These calculated values have been blurred a little, so none is exact

monoclinic HfO2 (P21/c), nearest-neighbour configuration of a single Ba atom replacing Hf and C on the O sublattice by approximate HSE06 → binding energy associated with Ba_Hf(-2) + C_O(+4) → Ba_Hf–C_O(+2) 4.11 eV
β-Si3N4, C on the N site next to Mg at a Si site by approximate HSE06 (remark: C_N–Mg_Si(+3) can rearrange into a lower defect; C_N–Mg_Si can rearrange into a lower defect) → complex binding energy for total charge +3 1.78 eV